Surrogate-model predictions

Formula & System & Functional & Pair binding energy at total charge 0 [eV] \\
\hline
bulk hexagonal BN & one O atom in place of a host N atom paired with the Li interstitial at nearest-neighbour distance & estimated HSE06 & 2.17 \\